BiZnNbO5 in P-1 by ML-r2SCAN+U -> bulk modulus B0 61 GPa
TiV2WO10 in Pc by ML-GGA-PBEsol -> bulk modulus B0 46 GPa
TeBiF5 in Cc by ML-r2SCAN meta-GGA -> bulk modulus B0 26 GPa
Mn2CrTaO6 in P21 by ML-r2SCAN+U -> bulk modulus B0 185 GPa
Al4Ge4As2Se9S2 in P-1 by ML-r2SCAN+rVV10 -> bulk modulus B0 29 GPa
La3Ho3Zn13Au9 in P-3m1 by ML-r2SCAN meta-GGA -> bulk modulus B0 94 GPa
Sc3Sb5Se2 in P-3m1 by ML-r2SCAN+rVV10 -> bulk modulus B0 59 GPa
PdAgAu4 in P-1 by ML-r2SCAN meta-GGA -> bulk modulus B0 147 GPa
Na2MgGeSe4 in I-42m by ML-r2SCAN meta-GGA -> bulk modulus B0 29 GPa
Ra2YMoO6 in Immm by ML-r2SCAN+U+rVV10 -> bulk modulus B0 147 GPa
Mg4TaMo2As3O18 in P21 by ML-r2SCAN+U -> bulk modulus B0 95 GPa
In(TeO3)Cl in P21 by ML-r2SCAN+rVV10 -> bulk modulus B0 47 GPa
YGaFeON2 in Cmc21 by ML-r2SCAN meta-GGA -> bulk modulus B0 154 GPa
In5Te in P-3m1 by ML-r2SCAN+rVV10 -> bulk modulus B0 40 GPa
TaNb6FeC8 in P-31m by ML-r2SCAN meta-GGA -> bulk modulus B0 296 GPa
Li7Mg9ZnO7F13 in Pnma by ML-r2SCAN+D3 -> bulk modulus B0 111 GPa
Na4Cd2Si2TeSeS6 in P21 by ML-r2SCAN meta-GGA -> bulk modulus B0 29 GPa
Nb6Fe8Si4SnRu6 in P4mm by ML-r2SCAN meta-GGA -> bulk modulus B0 234 GPa
Ca3TeSe2 in P63/mmc by ML-r2SCAN meta-GGA -> bulk modulus B0 47 GPa
MgNiTiO(PO4)2 in Pnma by ML-r2SCAN+U -> bulk modulus B0 124 GPa
Ca8AgSi2 in C2/m by ML-r2SCAN meta-GGA -> bulk modulus B0 30 GPa
Au5Ir2Ni in I4/mmm by ML-r2SCAN meta-GGA -> bulk modulus B0 193 GPa
Cd2Sn2Sb3P in C2 by ML-r2SCAN+rVV10 -> bulk modulus B0 49 GPa
Eu3PO3 in P-31m by ML-r2SCAN meta-GGA -> bulk modulus B0 88 GPa
TaPd2Ir in Pmmn by ML-r2SCAN meta-GGA -> bulk modulus B0 261 GPa
Sr2Y3P4 in R-3m by ML-r2SCAN meta-GGA -> bulk modulus B0 47 GPa
Zr5Rh4O in C2/m by ML-r2SCAN meta-GGA -> bulk modulus B0 168 GPa
Sr6Y6Nb2AuN13 in P-1 by ML-r2SCAN meta-GGA -> bulk modulus B0 111 GPa
EuPd2Bi2 in P4/nmm by ML-r2SCAN+rVV10 -> bulk modulus B0 79 GPa
Al2Zn14Pt7Rh in Pnma by ML-r2SCAN meta-GGA -> bulk modulus B0 150 GPa
PtTaSeS in Imm2 by ML-r2SCAN meta-GGA -> bulk modulus B0 98 GPa
ZrTiNb3Ga in P4mm by ML-r2SCAN+rVV10 -> bulk modulus B0 142 GPa